Machine-learning estimates, not calculations

ML-HSE gives the Y_Zn–V_Ga complex in InGaZnO₄ (IGZO) (space group P2/m, #10) (an ordered alloy) a complex binding energy (Fermi energy at mid-gap, positive = bound) of 0.97 eV. estimated HSE gives the As_Ga–O_Sb complex in GaSb (gallium antimonide) a complex binding energy (Fermi energy at the conduction band edge, positive = bound) of 0.97 eV. ML-predicted HSE predicts that the In_Ca–Liᵢ complex in CaF₂ (calcium fluoride) (space group Fm-3m, #225) has a complex binding energy ((In_Ca–Liᵢ)⁻² from In_Ca⁻¹ + Liᵢ⁻¹, positive = bound) of 0.31 eV. ML-HSE gives the Nb_Al–Hᵢ complex in AlAs (aluminum arsenide) (remark: shallow levels aren't counted) a (0/+1) donor level above the valence band of 1.06 eV.